Machine-learning estimates, not calculations

ML-estimated r²SCAN+rVV10 run on Pm-3m Cu3Au(100) on P-4m2 Si3Ge(112) [diamond structure (110)] (remark: this method failed a lab check: work of separation) finished: work of separation W_sep = 2.8 J/m^2
ML-estimated r²SCAN+rVV10 run on Fm-3m RbI(100) on I41/a CaZnF4(001) finished: work of separation W_sep = 0.4 J/m^2
ML-estimated r²SCAN+rVV10 run on hexagonal Tb(10-11)/C49 ZrSi2(021) interface finished: work of separation W_sep = 3 J/m^2
ML-estimated r²SCAN+rVV10 run on cubic SrCl2(111)/cubic PbSe(110) interface finished: work of separation W_sep = 0.3 J/m^2
ML-estimated r²SCAN+rVV10 run on tetragonal MoO2(001)/rhombohedral NaTlO2(10-14) interface (remark: this method failed a lab check: work of separation) finished: work of separation W_sep = 2.5 J/m^2
ML-estimated r²SCAN+rVV10 run on hexagonal NiSb(10-11)/cubic TiN(100) interface finished: work of separation W_sep = 2 J/m^2
ML-estimated r²SCAN+rVV10 run on interface between Ni(001) and Li3PO4(010) (remark: this method failed a lab check: a work of adhesion's change between two substrates) finished: work of separation W_sep = 0.9 J/m^2
ML-estimated r²SCAN+rVV10 run on B2 YAg(110)/tetragonal AlInAs2(112) [zincblende (110)] interface (remark: this method failed a lab check: work of separation) finished: work of separation W_sep = 1.8 J/m^2